At the ML-HSE06 on a learned potential's paths level, Cd diffusing interstitially in cubic CdIn2O4 (cadmium indate) in Fd-3m, No. 227 (ion charge: 2, path: the easiest) shows a migration energy of 0.44 eV. At the ML-r2SCAN+rVV10 with HSE06 band edges level, hexagonal Ru7B3(11-20) deposited on orthorhombic Cs2P3(001) (remark: this method failed a lab check) shows a Schottky barrier Φn of 1.06 eV.